Output of a DFT surrogate (not calculations)

We ran ML-HSE06 with spin–orbit coupling on the AlxGa1−xAs (x = 0.0625)/InxAl1−xP (x = 0.3125) interface, (001) orientation, at the in-plane lattice constant of GaAs (remark: this method failed a lab check) and found that its electron barrier from the first layer into the second is -0.05 eV.
We ran ML-HSE06 with spin–orbit coupling on the ZnS1−xTex (x = 0.375)/aluminum arsenide interface, (001) orientation, at the in-plane lattice constant of Si0.375Ge0.625 (remark: this method failed a lab check) and found that its electron barrier from the first layer into the second is -0.03 eV.
We ran ML-HSE06 with spin–orbit coupling on the InxGa1−xAs (x = 0.75)/indium phosphide interface, (001) orientation, at the in-plane lattice constant of Al0.5Ga0.5As0.75Sb0.25 (remark: this method failed a lab check) and found that its electron barrier from the first layer into the second is 0.41 eV.
We ran ML-HSE06 with spin–orbit coupling on the AlAs1−xPx (x = 0.6875)/GaAs1−xSbx (x = 0.3125) interface, (110) orientation, at the in-plane lattice constant of Ge (remark: this method failed a lab check) and found that its electron barrier from the first layer into the second is 0.20 eV.
We ran ML-HSE06 with spin–orbit coupling on the aluminum arsenide/GaAs1−xPx (x = 0.5625) interface, (001) orientation, at the in-plane lattice constant of GaP (remark: this method failed a lab check) and found that its electron barrier from the first layer into the second is 0.53 eV.
We ran ML-HSE06 with spin–orbit coupling on the AlxGa1−xP (x = 0.3125)/Al0.4375Ga0.5625As0.8125Sb0.1875 interface, (001) orientation, at the in-plane lattice constant of GaP (remark: this method failed a lab check) and found that its electron barrier from the first layer into the second is -0.13 eV.
We ran ML-HSE06 with spin–orbit coupling on the cadmium selenide/In0.3125Al0.5Ga0.1875P interface, (110) orientation, at the in-plane lattice constant of InP (remark: this method failed a lab check) and found that its electron barrier from the first layer into the second is 0.60 eV.
We ran ML-HSE06 with spin–orbit coupling on the InxGa1−xSb (x = 0.75)/InxAl1−xSb (x = 0.75) interface, (001) orientation, at the in-plane lattice constant of In0.375Al0.625Sb (remark: this method failed a lab check) and found that its electron barrier from the first layer into the second is 0.35 eV.
We ran ML-HSE06 with spin–orbit coupling on the GaAs1−xPx (x = 0.25)/In0.375Al0.5Ga0.125P interface, (001) orientation, at the in-plane lattice constant of GaAs0.375P0.625 (remark: this method failed a lab check) and found that its electron barrier from the first layer into the second is -0.29 eV.
We ran ML-HSE06 with spin–orbit coupling on the indium phosphide/Al0.3125Ga0.6875As0.5Sb0.5 interface, (001) orientation, at the in-plane lattice constant of AlSb (remark: this method failed a lab check) and found that its electron barrier from the first layer into the second is 0.28 eV.
We ran ML-HSE06 with spin–orbit coupling on GaAs0.125Sb0.875/In0.1875Al0.3125Ga0.5Sb on GaSb(001) (remark: this method failed a lab check) and found that its electron barrier from the first layer into the second is 0.42 eV.
We ran ML-HSE06 with spin–orbit coupling on In0.1875Al0.125Ga0.6875As/MgS0.3125Se0.6875 on GaAs(110) (remark: this method failed a lab check) and found that its electron barrier from the first layer into the second is 0.41 eV.
We ran ML-HSE06 with spin–orbit coupling on the MgS1−xTex (x = 0.125)/Zn0.5625Mg0.4375S0.1875Se0.8125 interface, (001) orientation, at the in-plane lattice constant of Zn0.75Cd0.25Se (remark: this method failed a lab check) and found that its electron barrier from the first layer into the second is -0.39 eV.
We ran ML-HSE06 with spin–orbit coupling on the Al0.125Ga0.875As0.5625Sb0.4375/In0.3125Al0.6875As0.875P0.125 interface, (110) orientation, at the in-plane lattice constant of GaSb (remark: this method failed a lab check) and found that its electron barrier from the first layer into the second is 0.28 eV.
When the InxGa1−xAs (x = 0.8125)/Al0.4375Ga0.5625As0.5625Sb0.4375 interface, (001) orientation, at the in-plane lattice constant of AlP is calculated with ML-HSE06 with spin–orbit coupling (remark: this method failed a lab check), the electron barrier from the first layer into the second is 0.57 eV.
When GaP0.375Sb0.625/Al0.6875Ga0.3125As on GaAs(001) is calculated with ML-HSE06 with spin–orbit coupling (remark: this method failed a lab check), the electron barrier from the first layer into the second is -0.03 eV.